Surrogate-model predictions

At the ML-predicted r²SCAN+rVV10 level, FeAl$_{6}$(001) grown on TiCoSb(110) (remark: this method failed a lab check: work of separation) shows a work of separation (WoS) of 2.61 J/m^2.

At the ML-predicted r²SCAN+rVV10 level, ScS(100) grown on CuBSe$_{2}$(101) (remark: this method failed a lab check: work of separation) shows a work of separation (WoS) of 0.66 J/m^2.

According to ML-predicted r²SCAN+rVV10, Fm-3m K2Te(110) on Pa-3 MgTe2(110) has a work of separation (WoS) of 0.42 J/m^2.

According to ML-predicted r²SCAN+rVV10, Ir(110) grown on MgPd(100) has a work of separation (WoS) of 3.83 J/m^2.